# Neural-network predictions (not first-principles results)

BaGaGeH in No. 156 by ML-r2SCAN -> maximum shear piezoelectric response d_shear 6.8 pC/N